Machine-learning estimates, not calculations

Q: What does surrogate HSE06 give for an oxygen–zirconium defect pair (O(P)–Zr(In)) in zinc-blende InP (#216) (remark: shallow levels aren't counted)?
A: The (0/1+) charge transition level above the VBM is 0.97 eV.

Task: estimate the estimated HSE06 result for a sulfur–oxygen defect pair (S(C)–O(i)) in cubic diamond (C).
Answer: pair binding energy for n-type limit, EF = Ec (> 0 is attractive) 2.86 eV

Q: What does surrogate HSE06 give for a vacancy–lithium defect pair (V(Ge)–Li(i)) in zinc-blende Si0.5Ge0.5 (ordered arrangement of the alloy atoms)?
A: The pair binding energy for EF = Ev + Eg/2 (> 0 is attractive) is 1.24 eV.

Q: What does ML-predicted HSE06 give for a hafnium–potassium defect pair (Hf(i)–K(i)) in baddeleyite-type HfO2 (remark: shallow levels aren't counted)?
A: The (4+/5+) charge transition level below the CBM is 2.46 eV.

Q: What does estimated r2SCAN give for Cr migration by the interstitial mechanism in HfZrO4 (Pc) (ordered ferroelectric, charge +6)?
A: The migration barrier is 2.25 eV.

Q: What does estimated HSE06 give for a niobium–fluorine defect pair (Nb(W)–F(i)) in 2H-Se2W (#194)?
A: The pair binding energy for n-type limit, EF = Ec (> 0 is attractive) is -0.34 eV.

Task: estimate the estimated r2SCAN result for vacancy-assisted diffusion of substitutional phosphorus on oxygen sites in Ga2O3 (#12) (β-phase, -1 charge state).
Answer: migration barrier 3.77 eV

Task: estimate the ML-predicted HSE06 result for a carbon–fluorine defect pair (C(B)–F(i)) in hexagonal BN (remark: shallow levels aren't counted).
Answer: (1−/0) charge transition level above the VBM 5.13 eV

Q: What does surrogate HSE06 give for a bismuth–nitrogen defect pair (Bi(Si)–N(i)) in 4H-CSi (remark: shallow levels aren't counted)?
A: The (2−/0) charge transition level above the VBM is 2.86 eV.

Q: What does ML-HSE06 give for I on O's site next to P on O's site in α-SnO (P4/nmm) (remark: shallow levels aren't counted)?
A: The (0/1+) charge transition level above the VBM is 0.14 eV.

Q: What does surrogate HSE06 give for a carbon–indium defect pair (C(O)–In(Hf)) in hafnon (HfO4Si) (remark: shallow levels aren't counted)?
A: The (1+/3+) charge transition level below the CBM is 4.45 eV.

Task: estimate the ML-r2SCAN result for Br migration by the vacancy mechanism in In2O3 (Ia-3) (bixbyite, on O's site, paired with a vacancy of O, charge +3).
Answer: migration barrier 2.19 eV